* AlAs₁₋ₓPₓ (x = 0.125)/In₀.₈₇₅Al₀.₁₂₅As₀.₅₆₂₅Sb₀.₄₃₇₅ heterostructure, coherently strained to (001)-oriented InAs: ML-HSE06 + spin-orbit coupling (remark: this method failed a lab check) barrier height for holes going from AlAs₀.₈₇₅P₀.₁₂₅ to In₀.₈₇₅Al₀.₁₂₅As₀.₅₆₂₅Sb₀.₄₃₇₅ -0.61 eV
* Si0.15625Ge0.8125Sn0.03125/Si0.3125Ge0.5625Sn0.125 on Ge(110): ML-HSE06 + spin-orbit coupling (remark: this method failed a lab check) barrier height for holes going from Si₀.₁₅₆₂₅Ge₀.₈₁₂₅Sn₀.₀₃₁₂₅ to Si₀.₃₁₂₅Ge₀.₅₆₂₅Sn₀.₁₂₅ -0.05 eV